Values estimated by a neural network

Q: What does ML-r²SCAN give for TaNbO$_5$ (space group #14)?
A: The G-modulus is 58 GPa.

Task: estimate the ML-r²SCAN+rVV10 result for Mn$_2$Se (space group #160).
Answer: G-modulus 18.5 GPa

Q: What does ML-r²SCAN+rVV10 give for trigonal Zn2InPSe2 (space group P3m1, #156)?
A: The G-modulus is 30.7 GPa.

Task: estimate the ML-r²SCAN result for TiCu2BPd6Au8 (space group P42/mnm).
Answer: G-modulus 37.7 GPa

Q: What does ML-r²SCAN give for Nb$_3$ZnFe$_2$S$_7$ (space group #5)?
A: The G-modulus is 42.8 GPa.

Task: estimate the ML-r²SCAN result for HfMg$_8$Ti$_{10}$GeO$_{32}$ (space group #8).
Answer: G-modulus 70 GPa

Q: What does ML-r²SCAN give for TiTa$_3$ (space group #65)?
A: The G-modulus is 50 GPa.

Task: estimate the ML-r²SCAN result for ZrCr2Al (space group P42/mmc).
Answer: G-modulus 57 GPa

Q: What does ML-r²SCAN give for Bi$_3$Te$_2$H$_3$Se (space group #105)?
A: The G-modulus is 15.5 GPa.

Task: estimate the ML-r²SCAN+U result for BiNi$_2$GdP$_2$O$_{10}$ (space group #11).
Answer: G-modulus 56 GPa

Task: estimate the ML-r²SCAN result for SbNiCuZn (space group #216).
Answer: G-modulus 21.7 GPa

Task: estimate the ML-r²SCAN result for Mg7MnNGa7Al8O32 (space group P1).
Answer: G-modulus 101 GPa

Q: What does ML-r²SCAN give for Ca$_{12}$LaY$_2$O$_{15}$ (space group #18)?
A: The G-modulus is 75 GPa.

Task: estimate the ML-r²SCAN result for Sn$_7$Ge$_8$Sb$_{14}$Te$_{28}$Se$_{16}$ (space group #1).
Answer: G-modulus 11.1 GPa

Q: What does ML-r²SCAN+U give for Al$_2$Fe$_4$O$_9$ (space group #165)?
A: The G-modulus is 104 GPa.

Task: estimate the ML-r²SCAN result for Ca$_2$LaAlO (space group #123).
Answer: G-modulus 44.7 GPa